ML-r2SCAN with hybrid band edges gives the interface between La0.9Y0.1O1.5 and GaN (remark: a learned potential made the glass; this method failed a lab check) an electron barrier of 1.67 eV.

ML-r2SCAN+rVV10 gives the neutral Cl vacancy in FeZr6CsCl14 in Cmce (Cl-rich chemical potentials) a defect formation energy of 4.27 eV.